These calculated values have been blurred a little, so none is exact

{"formula": "monoclinic HfO2", "sg": "P21/c", "case": "nearest-neighbor pair of a sulfur atom occupying an oxygen site and substitutional niobium on the hafnium sublattice", "xc": "approximate HSE06", "remark": "a level of Nb_Hf–S_O may be missing", "transition level above valence band (+3/+1) [eV]": 1.85}
{"formula": "B1 MgO", "case": "complex of substitutional sodium on the magnesium sublattice and the oxygen vacancy", "xc": "approximate HSE06", "location of ε(+1/0) above the valence band edge [eV]": 3.59}
{"formula": "β-Si3N4", "case": "Si_N-H_i pair", "xc": "approximate HSE06", "0/-2 level relative to the VBM [eV]": 4.27}
{"formula": "2H-WS2", "case": "N on S's site next to a vacancy of S", "xc": "approximate HSE06", "position of the +1/0 level above the VBM [eV]": -0.01}
{"formula": "monoclinic ZrO2", "sg": "P21/c", "case": "Cl_O-Si_Zr pair", "xc": "approximate HSE06", "remark": "the host may rearrange around Cl_O–Si_Zr(+3)", "thermodynamic +3/+1 level above the valence band [eV]": 0.57}
{"formula": "α-Al2O3", "case": "complex of substitutional lanthanum on the aluminum sublattice and magnesium at an aluminum site", "xc": "approximate HSE06", "remark": "the host may rearrange around La_Al–Mg_Al(+1)", "ε(+2/+1) − E_V [eV]": 0.05}
{"formula": "rhombohedral LaAlO3", "case": "Ca on La's site next to Mg on Al's site", "xc": "approximate HSE06", "remark": "the host may rearrange around Ca_La–Mg_Al(+1)", "thermodynamic +1/0 level above the valence band [eV]": -0.1}
{"formula": "wurtzite GaN", "case": "Fe on Ga's site next to Zn on Ga's site", "xc": "approximate HSE06", "ε(0/-1) − E_V [eV]": 0.46}
{"formula": "diamond", "case": "one C atom in an interstitial position adjacent to Si substituting for C", "xc": "approximate HSE06", "transition level above valence band (0/-2) [eV]": 3.39}
{"formula": "HfZrO4", "sg": "Pc", "case": "F on O's site next to a vacancy of O, an ordered alloy", "xc": "approximate HSE06", "ε(0/-3) above the valence band maximum [eV]": 4.84}
{"formula": "wurtzite ZnO", "case": "N_O substitutional defect as a nearest neighbour of the V_Zn defect", "xc": "approximate HSE06", "remark": "N_O–v_Zn can rearrange into a lower defect", "transition level above valence band (+1/-2) [eV]": 1.83}
{"formula": "crystalline InGaZnO4, with Ga and Zn ordered in rows", "case": "N_O-V_Ga pair", "xc": "approximate HSE06", "remark": "the host may rearrange around N_O–v_Ga(+4); N_O–v_Ga(+4) may not be converged; the host may rearrange around N_O–v_Ga(+2)", "transition level above valence band (+4/+2) [eV]": 1.17}
{"formula": "wurtzite AlN", "case": "C on N's site", "xc": "approximate HSE06", "energy of the +1/0 transition above the valence band top [eV]": 0.27}
{"formula": "low quartz (SiO2)", "case": "S on the O site paired with a Na atom at an interstitial site", "xc": "approximate HSE06", "remark": "S_O–Na_i(+3) may not be converged; the host may rearrange around S_O–Na_i(+3)", "+3/0 level, VBM-referenced [eV]": 2.08}